These calculated values have been blurred a little, so none is exact

| Formula | Symmetry | Case | Theory | Remark | Result |
|---|---|---|---|---|---|
| bixbyite In2O3 | Ia-3 | Al_{In}-Zn_{In} | approximate HSE06 | - | (1−/0) defect level above the top of the valence band 0.54 eV |
| HfO2 | Pca21 | Zr on Hf's site next to interstitial H | approximate HSE06 | - | pair binding energy (positive means attraction) for Fermi energy at mid-gap 0.38 eV |
| 3C-SiC | - | B_{Si}-B_{Si} | approximate HSE06 | - | pair binding energy (positive means attraction) for B_{Si}^0 + B_{Si}^0 → (B_{Si}-B_{Si})^0 0.88 eV |
| hexagonal La2O3 | P-3m1 | Si_{La}-Sr_{La} | approximate HSE06 | - | pair binding energy (positive means attraction) for neutral defects 4.72 eV |
| ZnO | P63mc | Mo migration by the interstitial mechanism, wurtzite, charge +4, unpaired electrons: 2 | approximate r²SCAN | In r2SCAN a form with the displaced host atom further from the guest, or the host further rearranged, lies up to 0.8 eV below the lowest compact form | E_m in the (0 0 1) plane 1.09 eV |
| monoclinic Ga2O3 | - | Sn_{Ga}-O_{i} | approximate HSE06 | Sn_Ga–O_i(+1) is lower with its parts further apart | (1+/2+) defect level above the top of the valence band 0.83 eV |
| monoclinic ZrO2 | - | C_{O}-Hf_{Zr} | approximate HSE06 | - | (1+/3+) defect level above the top of the valence band 2.6 eV |
| cubic diamond (C) | - | Ge_{C}-V_{C} | approximate HSE06 | - | pair binding energy (positive means attraction) for Ge_{C}^0 + V_{C}^1+ → (Ge_{C}-V_{C})^1+ 5.56 eV |
| monoclinic InGaZnO4 | P2/m | Al_{Ga}-Zn_{Ga}, ordered alloy | approximate HSE06 | - | pair binding energy (positive means attraction) for Fermi energy at mid-gap 0.56 eV |
| low quartz (SiO2) | - | C_{O}-S_{O} | approximate HSE06 | C_O–S_O(-2) has rearranged away from the named sites | pair binding energy (positive means attraction) for C_{O}^2- + S_{O}^0 → (C_{O}-S_{O})^2- 1.49 eV |
| monoclinic HfZrO4 | Pc | Al_{Hf}-Ti_{Hf}, ordered alloy | approximate HSE06 | Al_Hf–Ti_Hf can rearrange into a lower defect | pair binding energy (positive means attraction) for Al_{Hf}^0 + Ti_{Hf}^0 → (Al_{Hf}-Ti_{Hf})^0 0.26 eV |
| β-Si3N4 | - | Hf_{Si}-O_{i} | approximate HSE06 | - | pair binding energy (positive means attraction) for Hf_{Si}^0 + O_{i}^0 → (Hf_{Si}-O_{i})^0 1.4 eV |